compound & symmetry & system & method & result \\
\hline
K$_2$MgS$_2$ & Ibam & - & ML-r2SCAN+rVV10 & average lattice thermal conductivity κ$_L$ at 300 K without isotope scattering (Boltzmann transport equation, r2SCAN) 1.79 W m-1 K-1 \\
Ag$_2$BCS$_4$ & I$\bar{4}$ & calculated at 300 K & ML-r2SCAN+rVV10 & lattice thermal conductivity without isotope scattering 0.85 W m-1 K-1 \\
Zn$_2$AuInTe$_4$ & I$\bar{4}$2m & temperature: 300 & ML-DFT-r2SCAN & average lattice thermal conductivity κ$_L$ at 300 K without isotope scattering (Boltzmann transport equation, r2SCAN) 1.23 W m-1 K-1 \\
ZnSiAs$_2$ & I$\bar{4}$2d & temperature: 300 & ML-DFT-r2SCAN & average lattice thermal conductivity κ$_L$ at 300 K without isotope scattering (Boltzmann transport equation, r2SCAN) 23.7 W m-1 K-1 \\
KInS$_2$ & R$\bar{3}$m & - & ML-DFT-r2SCAN & average lattice thermal conductivity κ$_L$ at 300 K without isotope scattering (Boltzmann transport equation, r2SCAN) 3.09 W m-1 K-1 \\
Nb3As2O9 & P4bm & at 300 K & ML-r2SCAN+U+rVV10 & lattice thermal conductivity without isotope scattering 5.3 W m-1 K-1 \\
AgAl11O17 & P63/mmc & - & ML-DFT-r2SCAN & average lattice thermal conductivity κ$_L$ at 300 K without isotope scattering (Boltzmann transport equation, r2SCAN) 6.2 W m-1 K-1 \\
Cs$_2$Cu$_2$PaTe$_4$ & C2/m & calculated at 300 K & ML-r2SCAN+rVV10 & lattice thermal conductivity without isotope scattering 0.93 W m-1 K-1 \\